Estimates, from a fitted model

Columns: ML-estimated highest phonon frequency [cm^-1]; ML-estimated compression modulus [GPa]
F-43m Ga0.2PIn0.8: 350 71
La2Na0.65Cu0.35S4: 360 61
OH3: 3700 6.7
Ba3PtH5: 1100 34.0
AgBr0.4Cl0.6: 130 42.3
MnS5Sc2: 390 75
K3AsS3O: 720 19.7
Cs4Gd2CuCl12: 310 18.6
KCuTe5: 190 21.8
ordered K0.25Na0.75CdSb0.75P0.25: 230 32.1
Pd4Se5: 230 69
La2MnNiO6Pb0.096Ba0.004: 660 155
Sr11Sn2N10: 600 68
Ba2ErCuReO8: 820 105
KFeP3: 490 38.3
Sr9Sn3N2: 280 39.5